A fitted model's guesses for real and hypothetical materials (not simulated directly):

Crystal & Symmetry & Method & ħω_p [eV] \\
\hline
La$_{2}$Ag$_{5}$Zn$_{5}$ & Pmmm & ML-r2SCAN & 4.68 \\